BiBaTe2F (space group P4/nmm, tetragonal) was studied in ML-r²SCAN+rVV10, where its valence-band hole effective mass equals 0.30 m0.
K3AsO4 (space group Pnma, orthorhombic) was studied in ML-r²SCAN, where its valence-band hole effective mass equals 14 m0.
LuSeO4 (space group I4122) was studied in ML-r²SCAN+U, where its valence-band hole effective mass equals 5 m0.
KLaSiC4N8 (space group I-4, tetragonal) was studied in ML-r²SCAN, where its valence-band hole effective mass equals 4 m0.
Within ML-r²SCAN, V2Sn2O7 (space group P21/c, monoclinic) is found to have a valence-band hole effective mass of 3.0 m0.
Within ML-r²SCAN, PdGe11O24 (space group C2/c, monoclinic) is found to have a valence-band hole effective mass of 2.7 m0.
Within ML-r²SCAN+U, VCaSe3 (space group C2/c, monoclinic) is found to have a valence-band hole effective mass of 1.6 m0.
cadmium bromide (space group P-3m1, trigonal) was studied in ML-r²SCAN+U+rVV10, where its valence-band hole effective mass equals 1.8 m0.
Ti2Ca2O5Br2 (space group I4/mmm, tetragonal) was studied in ML-r²SCAN+rVV10, where its valence-band hole effective mass equals 1.4 m0.
Within ML-r²SCAN+rVV10, Ba3Ge2Si2Te (space group P21/m, monoclinic) is found to have a valence-band hole effective mass of 0.9 m0.
Cd2SrBa3Te5S (space group R3m, rhombohedral) was studied in ML-r²SCAN+rVV10, where its valence-band hole effective mass equals 0.7 m0.
YAgSiO4 (space group Pnma, orthorhombic) was studied in ML-r²SCAN, where its valence-band hole effective mass equals 3 m0.